Crystal, Space group, Method, K0 [GPa]
AlTl₃Te₆, Pmc2₁, ML-r2SCAN+rVV10, 22.9